Estimates for ideal, clean interfaces

ML-estimated r²SCAN+rVV10 gives Pna21 MgSiN2(010) on R-3c TeO3(01-12) an interface separation energy of 3.32 J/m².

ML-estimated r²SCAN+rVV10 predicts that Cmcm YGe3(021) on Fm-3m InTe(111) has an interface separation energy of 0.98 J/m².